Compound  Space group  Method  Maximum local moment m_max [μ_B]
KV3Se3  P-1  ML-r2SCAN+rVV10  1.93
CuNi3O4  Cmmm  ML-r2SCAN+U  1.68
Pb8CrHf7O24  Pm-3m  ML-r2SCANh  2.37
Ca3Ni  Cmcm  ML-r²SCAN  0.213